Machine-learned estimates follow: all values approximate what the named method would give, and none is a calculation or measurement. Some random noise has been added.

The value we adopt for the surrogate DFT-r2SCAN relaxed work of separation (cost per unit area of detaching the film, with the impurity on the more favourable face) of O-terminated PtCoO2 (0001) covered first with 2.1 atoms/nm² of Cl and then with Pt (111) (remark: not checked against measurements) is 0.6 J/m2.
Going by surrogate DFT-r2SCAN, the relaxed separation energy per unit area for a film of Ta (110) on YAlO3 (100) with an amount of O equivalent to 2/3 ML at the interface (remark: not checked against measurements) should be about 1.38 J/m2.
With surrogate DFT-r2SCAN, the relaxed adhesion energy (work per area to split the interface, minimized over which surface keeps the impurity) for the Co (0001)-on-ScPO4 (100) interface carrying 1.2e15 atoms/cm² of F (remark: not checked against measurements) is 0.1 J/m2.
For TaN-terminated Ta2N (-12-11) coated with Sr (111), with 12.7 atoms/nm² of Cl at the boundary (remark: this method has passed no lab check, and failed one on pairs that react), the film-substrate work of separation (including relaxation, with the impurity remaining on the surface where it is more stable) expected from surrogate r2SCAN+rVV10 is about 0.6 J/m2.
Our surrogate DFT-r2SCAN estimate of the impurity-modified work of separation for the Cr (110)-on-NbB (111) interface carrying F at 6.5 atoms per nm² (remark: not checked against measurements) is 1.73 J/m2.
Turning to the Pt3Sn (111)/Pd-terminated PdCoO2 (0001) interface after the addition of 0.58 ML of Mn (remark: not checked against measurements), the surrogate DFT-r2SCAN relaxed work of adhesion amounts to about 3.8 J/m2.
For Cu (001)/ZnO (10-10) with N impurities at 8.0e14 cm⁻² between film and substrate (remark: not checked against measurements), we find the surrogate DFT-r2SCAN relaxed film-substrate work of separation to be 0.3 J/m2.
Q: What is the surrogate r2SCAN+rVV10 relaxed separation work for an overlayer of Bi (0001) on YB6 (111) with 6.1 atoms/nm² of H at the buried interface (remark: this method has passed no lab check, and failed one on pairs that react)? A: 0.3 J/m2.
The impurity-modified work of separation for an overlayer of Cu (111) on baddeleyite-structured HfO2 (-111) with an amount of C equivalent to 0.44 ML at the buried interface (remark: not checked against measurements), according to surrogate DFT-r2SCAN, is 0.49 J/m2.
For a system consisting of Pd (001) bonded to RuO2 (100) with 3.6 atoms of O per square nanometre in between (remark: this method has passed no lab check, and failed one on pairs that react), the surrogate r2SCAN+rVV10 work of adhesion (energy per area to part the interface into relaxed surfaces, leaving the impurity where the energy is lower) is about 2.0 J/m2.
Estimated relaxed separation work (lower of the values for leaving the impurity on the film or on the substrate) for C-terminated W2C (110) coated with K (110), with 3.3 Si atoms per square nanometre at the boundary (remark: this method has passed no lab check, and failed one on pairs that react) (surrogate r2SCAN+rVV10): 1.5 J/m2.
For the NiAl (110)/TaB (111) interface with a sheet density of 9.0e14 B atoms per cm² (remark: this method has passed no lab check, and failed one on pairs that react), the work of separation after relaxation expected from surrogate r2SCAN+rVV10 is about 3.49 J/m2.
The work of adhesion (energy per area to part the interface into relaxed surfaces, leaving the impurity where the energy is lower) obtained with surrogate r2SCAN+rVV10 for Ru (0001) on BaSO4 (100) with 1/2 ML of B trapped beneath the film (remark: this method failed a lab check: a work of adhesion's change between two substrates) is 1.08 J/m2.
The surrogate DFT-r2SCAN prediction for the relaxed film-substrate work of separation of an interface holding 14.0 H atoms per square nanometre between TiN (001) and TiB (210) (remark: not checked against measurements) is 0.0 J/m2.
We report the surrogate DFT-r2SCAN impurity-modified work of separation for Ir (111)/OsO2 (110) with 3.3 atoms/nm² of H between film and substrate (remark: not checked against measurements) as 1.23 J/m2.
Evaluating the impurity-modified work of separation for Al3Sc (111) in contact with α-cristobalite-structured SiO2 (001) across an interface containing 9.7 N atoms per square nanometre (remark: not checked against measurements) with surrogate DFT-r2SCAN gives about 2.8 J/m2.
